Estimated by a model fitted to DFT

Calculations on W migration by the vacancy mechanism in Al2O3 in C2/m (θ-phase, on Al's site, paired with a vacancy of Al, charge -2) with ML-estimated HSE06 hybrid DFT yield a migration barrier of 2.96 eV.
With surrogate HSE06 hybrid DFT, we obtain for diffusion of interstitial Si in rhombohedral LaAlO3 in R-3c (q=+4) a migration barrier of 2.21 eV.
Calculations on an Al–O defect pair (Al_Si–O_Si) in 4H-SiC with ML-HSE06 hybrid DFT (remark: shallow levels aren't counted) yield a transition level above valence band (0/-1) of 1.68 eV.
Calculations on a Ba–Zn defect pair (Ba_Ga–Zn_Ga) in GaN with ML-predicted HSE06 hybrid DFT yield a binding energy (positive if they attract) (Ba_Ga(+1) + Zn_Ga(0) → Ba_Ga–Zn_Ga(+1)) of 0.78 eV.